Rough figures, taken from calculations and perturbed at random.

The energy relative to the main interface site (in place of Si, in the interior of Si0.5Ge0.5) that approximate DFT-r2SCAN assigns to a substitutional As impurity (Ge or Si site) at the Si$_{0.5}$Ge$_{0.5}$-on-Si(001) interface (1.69×10¹⁴ per cm²) (remark: the alloy is an ordered stand-in) is 0.11 eV.
The approximate DFT-HSE06 prediction for the energy relative to the main interface site (as an interstitial, in the interface) of the hydrogen interstitial at the interface between AlAs and the GaAs(001) substrate (1.56×10¹⁴ per cm²) (remark: a nearly equal site gives another shift) is about 0.0 eV.
In the approximate DFT-r2SCAN description of Sb in place of As at the interface of In0.25Ga0.75As on GaAs(001) (1.56×10¹⁴ per cm²), the energy relative to the main interface site (in place of As, in the fourth atomic layer of GaAs) is 0.0 eV.
If you need the energy relative to the main interface site (in place of Si, in the first atomic layer of Si) for a substitutional Bi impurity (Ge or Si site) at the Si$_{0.75}$Ge$_{0.25}$-on-Si(001) interface (1.69×10¹⁴ per cm²) (remark: the alloy is an ordered stand-in), approximate DFT-r2SCAN gives 0.08 eV.
If you need the energy relative to the main interface site (as an interstitial, in the interface) for interstitial F at the Ge/Si(110) interface (1.59×10¹⁴ per cm²), approximate DFT-r2SCAN gives 0.01 eV.
The value we adopt for the approximate DFT-r2SCAN energy relative to the main interface site (as an interstitial, in the interior of Si) of a substitutional N impurity (Ge or Si site) at the Si$_{0.5}$Ge$_{0.5}$-on-Si(111) interface (1.95×10¹⁴ per cm²) (remark: another sort of site lies lower; the alloy is an ordered stand-in) is about 0.23 eV.
For the energy relative to the main interface site (in place of Ge, in the interior of Ge) for selenium substituted for germanium or silicon at the interface of Ge grown on Si(110) (1.59×10¹⁴ per cm²), the approximate DFT-r2SCAN value is -0.05 eV.
The entry for the In$_{0.5}$Al$_{0.5}$P/In$_{0.5}$Ga$_{0.5}$P(001) heterojunction with an interfacial Se_P defect (1.55×10¹⁴ per cm²) records the approximate DFT-r2SCAN energy relative to the main interface site (in place of P, in the interior of In0.5Al0.5P) as 0.0 eV.
Within approximate DFT-HSE06, the energy relative to the main interface site (as an interstitial, in the interior of Si0.5Ge0.5) for F_i at the Si$_{0.5}$Ge$_{0.5}$/Ge(001) heterointerface (1.55×10¹⁴ per cm²) (remark: the alloy is an ordered stand-in) comes to about 0.08 eV.
For Li as an interstitial at the interface of Si0.5Ge0.5 on Si(001) (1.69×10¹⁴ per cm²) (remark: the alloy is an ordered stand-in), the energy relative to the main interface site (as an interstitial, in the interface) at the approximate DFT-r2SCAN level of theory is 0.05 eV.
The table lists the approximate DFT-r2SCAN energy relative to the main interface site (in place of Ge, in the interior of Ge) for tellurium substituted for germanium or silicon at the interface of Ge grown on Si(110) (1.59×10¹⁴ per cm²) as about -0.08 eV.
Here the energy relative to the main interface site (in place of Si, in the second atomic layer of Si) for a substitutional N impurity (Ge or Si site) at the Si$_{0.75}$Ge$_{0.25}$-on-Si(001) interface (1.69×10¹⁴ per cm²) (remark: another sort of site lies lower; the alloy is an ordered stand-in; a nearly equal site gives another shift) is given by approximate DFT-r2SCAN as 0.1 eV.
Turning to manganese sitting on gallium or indium sites where the In$_{0.25}$Ga$_{0.75}$N layer meets the underlying GaN(0001) (2.85×10¹⁴ per cm²) (remark: a nearly equal site gives another shift), the approximate DFT-r2SCAN energy relative to the main interface site (in place of Ga, in the fifth atomic layer of GaN) amounts to about 0.15 eV.
Q: What is the approximate DFT-r2SCAN energy relative to the main interface site (in place of Si, in the second atomic layer of Si) for a substitutional C impurity (Ge or Si site) at the Si$_{0.5}$Ge$_{0.5}$-on-Si(111) interface (1.95×10¹⁴ per cm²) (remark: the alloy is an ordered stand-in)? A: about -0.01 eV.
Applied to a substitutional Bi impurity (Ge or Si site) at the Si$_{0.5}$Ge$_{0.5}$-on-Si(001) interface (1.69×10¹⁴ per cm²) (remark: the alloy is an ordered stand-in), approximate DFT-HSE06 gives the energy relative to the main interface site (in place of Si, in the third atomic layer of Si) as about -0.01 eV.
